Estimates for ideal, clean interfaces

Within ML-r2SCAN+rVV10, Pm-3m TmTl(100) covered by I4/mmm indium(110) is found to have a work of separation of 2.12 J/m².
P-6m2 niobium nitride (10-11) covered by C2/m Nb6C5(11-1) was studied in ML-r2SCAN+rVV10, where its work of separation equals 3.29 J/m².
Within ML-r2SCAN+rVV10, lanthanum(001)/quartz-structured silica(0001) (remark: this method failed a lab check: a work of adhesion's change between two substrates) is found to have a work of separation of 0.31 J/m².
I-42d copper aluminum disulfide (101) covered by F-43m aluminum arsenide (110) was studied in ML-r2SCAN+rVV10, where its work of separation equals 0.96 J/m².
R-3m sodium bifluoride (01-12) covered by P63/mmc Mo2GaC(10-12) was studied in ML-r2SCAN+rVV10 (remark: this method failed a lab check: work of separation), where its work of separation equals 0.6 J/m².
Fd-3m HfMo2(110) covered by P63/mmc technetium(10-10) was studied in ML-r2SCAN+rVV10, where its work of separation equals 5.11 J/m².
lanthanum(001)/aluminum fluoride (11−20) was studied in ML-r2SCAN+rVV10 (remark: this method failed a lab check: a work of adhesion's change between two substrates), where its work of separation equals 0.65 J/m².
P4/nmm strontium hydride chloride (001) covered by Fm-3m aluminum(100) was studied in ML-r2SCAN+rVV10 (remark: this method failed a lab check: work of separation), where its work of separation equals 0.25 J/m².
Pmc21 AlInN2(100) [wurtzite (11-20)] covered by Pnma cobalt monoboride (001) was studied in ML-r2SCAN+rVV10 (remark: this method failed a lab check: work of separation), where its work of separation equals 2.74 J/m².
Within ML-r2SCAN+rVV10, P63/mmc Zr3Al3C5(0001) covered by P41212 Ti5Si4(100) is found to have a work of separation of 2.75 J/m².
Within ML-r2SCAN+rVV10, Pm-3n niobium-germanium(100) covered by Fm-3m calcium(110) is found to have a work of separation of 2 J/m².
Co(0001) on HfSiO4(101) (zircon structure) was studied in ML-r2SCAN+rVV10 (remark: this method failed a lab check: a work of adhesion's change between two substrates), where its work of separation equals 1.33 J/m².
Within ML-r2SCAN+rVV10, lanthanum(111)/β-silicon nitride-structured silicon nitride (10−10) (remark: this method failed its lab check) is found to have a work of separation of 2.61 J/m².
Within ML-r2SCAN+rVV10, I41/a CaZnF4(001) covered by Cmc21 bismuth metasilicate (100) is found to have a work of separation of 1.69 J/m².
I41/amd YSi2(001) on Fm-3m AgBr(100) was studied in ML-r2SCAN+rVV10 (remark: this method failed a lab check: work of separation), where its work of separation equals 1.2 J/m².
R-3 La4Ti3O12(0001) covered by Pm-3m Pd3Sn(111) was studied in ML-r2SCAN+rVV10 (remark: this method failed a lab check: work of separation), where its work of separation equals 1.01 J/m².